None of the values below was calculated or measured; each is a machine-learned estimate of what the named method would yield. Some random noise has been added.

Here the overall cluster binding energy (all species neutral, positive when more stable than the fully separated parts) for a vacancy with four Se on neighbouring lattice sites in Ge is given by surrogate HSE06 as 8.49 eV.
Method: surrogate HSE06; property: pair binding energy (neutral charge states, negative if unbound); structure: the nearest-neighbour configuration of one Sb atom in place of a host Si atom and Al occupying one Si site in SiGe, ordered as zinc blende (the real alloy is random); value: 1.33 eV.
The value we adopt for the surrogate HSE06 interstitial-to-cluster binding energy of a single Ta interstitial held at a vacant site bordered by one Zn in substitutional positions in silicon (remark: all defects neutral) is 3.04 eV.
In surrogate HSE06, the neutral complex binding energy associated with the nearest-neighbour configuration of Mg on the Ge sublattice and F at an interstitial site in SiGe (F-43m) is 2.2 eV.
Checked the surrogate HSE06 overall binding energy for the vacancy-centred Te2InV cluster in Ge (remark: all defects neutral) and got 5.34 eV.
At the surrogate HSE06 level, the binding energy for S on the Si sublattice next to a single F interstitial in SiGe, ordered as zinc blende (the real alloy is random) (remark: all defects neutral) is 1.20 eV.
In the surrogate HSE06 description of the vanadium interstitial paired with one Ru atom in place of a host Ge atom at nearest-neighbour distance in SiGe, ordered as zinc blende (the real alloy is random), the pair stabilization energy (energy saved by combining two neutral defects into a neutral complex) is 1.7 eV.
Turning to interstitial Mo added to a vacant site bordered by one Se in substitutional positions in Ge (remark: all defects neutral), the surrogate HSE06 incremental interstitial binding energy amounts to 2.7 eV.
Checked the surrogate HSE06 pairing energy (isolated neutral defects minus neutral pair, positive if bound) for an extra Zr atom between lattice sites in the first coordination shell of Al substituting for Ge in SiGe, ordered as zinc blende (the real alloy is random) and got 1.7 eV.
In the surrogate HSE06 description of W occupying one Ge site next to an interstitial Al atom in SiGe (F-43m) (remark: all defects neutral), the binding energy is about 2.19 eV.
With exchange and correlation described by surrogate HSE06, the cluster binding energy (isolated neutral vacancy and dopants minus the neutral cluster) for the BBi3V cluster in Ge is 5.0 eV.
For one Nb atom in place of a host Ge atom in the first coordination shell of Hf occupying one Si site in SiGe (F-43m) (remark: all defects neutral), the pairwise binding energy at the surrogate HSE06 level of theory is about 2.20 eV.
